## cubic Ca(100) contact on rhombohedral Al2O3(01-12), lattice match 2
ML-r2SCAN+rVV10 with HSE06 band edges results
remark: this method failed a lab check
n-type Schottky barrier height: 2.89 eV

## amorphous Si84Mg16 oxynitride with 36% N
ML-r²SCAN results
remark: a learned potential made the glass
energy of formation: -2.16 eV/atom

## SrSnO3/BaSn0.5Zr0.5O3 heterojunction, pseudomorphic on AgNbO3(001)
an ML model of a dielectric-dependent hybrid + SOC results
remark: this method failed a lab check
conduction band offset of BaZr0.5Sn0.5O3 with respect to SrSnO3: 2.42 eV

## Cd0.8125Zn0.1875Se/In0.375Al0.625As0.75P0.25 heterojunction, pseudomorphic on In0.375Al0.625As(001)
ML-HSE06 + SOC results
remark: this method failed a lab check
valence band offset of Zn0.1875Cd0.8125Se with respect to In0.375Al0.625As0.75P0.25: -0.41 eV

## CaSm2Th4Cr6N9 (Cmmm), (010) surface
ML-r²SCAN results
E_vac − E_F: 2.24 eV

## Cu (Fm-3m), dilute Cr impurity
ML-r²SCAN results
heat of solution with respect to the pure elemental solute: 0.62 eV

## Tl2Ce2PbSe6 (P3m1)
ML-r2SCAN+rVV10 results
effective mass of holes: 2.15 m0

## Pd2Pt4Ag (C2/m)
ML-r²SCAN results
B_0: 214 GPa

## SrV2O6(310) surface (Pbcn)
ML-r2SCAN+U+rVV10 results
γ_surf: 0.77 J/m^2

## 1L-MoSi2N4 in contact with ZrTe2
ML-r2SCAN+rVV10 results
work of separation without relaxation: 0.28 J/m^2

## Ta29SbN50(130) surface (Cm)
ML-r²SCAN results
γ_surf: 1.52 J/m^2

## amorphous Sr53Pt22Hf13Zr12 oxide
ML-r2SCAN+rVV10 results
remark: a learned potential made the glass
density (d): 6.05 g/cm3

## crystalline IrRh in contact with a-HfO2
ML-r²SCAN results
remark: a learned potential made the glass
ideal work of separation with unrelaxed surfaces: 1.40 J/m^2

## LaZn5 on AlN(10-10)
ML-r²SCAN results
interfacial energy per unit area (γ_int): 1.64 J/m^2

## Li2Sn12HIr6F2 (P4/mmm)
ML-r²SCAN results
formation enthalpy: -0.52 eV/atom

## TiN(001) in contact with olivine-structured BeAl2O4(101)
ML-r2SCAN+rVV10 with HSE06 band edges results
n-type Schottky barrier height: 3.65 eV